Surrogate-model predictions

According to ML-r²SCAN+rVV10, trigonal Zr5Te6 (10-11) on top of cubic NiAl (110) has a work of separation of 0.96 J/m². According to ML-r²SCAN+rVV10, Fd-3m MgAl2O4(100) on P-43m Cu3TaS4(100) has a work of separation of 1.01 J/m². At the ML-r²SCAN+rVV10 level, cubic LuRh2 (100) on top of rhombohedral PdCoO2 (0001) shows a work of separation of 4.28 J/m². At the ML-r²SCAN+rVV10 level, Pnma TiSi(001) on I4/mcm V5Si3(110) shows a work of separation of 3.71 J/m². At the ML-r²SCAN+rVV10 level, L12 ScRh3 (111) on top of TiSi2 (001) (Fddd) shows a work of separation of 4.85 J/m². At the ML-r²SCAN+rVV10 level, rhombohedral Pd20Te7 (01-12) on top of monoclinic Gd3BiO3 (100) (remark: this method failed a lab check: work of separation) shows a work of separation of 1.65 J/m². According to ML-r²SCAN+rVV10, tetragonal LaOF (100) on top of orthorhombic MoO3 (100) has a work of separation of 0.51 J/m². According to ML-r²SCAN+rVV10, rhombohedral KErTe2 (11-20) on top of cubic CaF2 (111) has a work of separation of 0.46 J/m².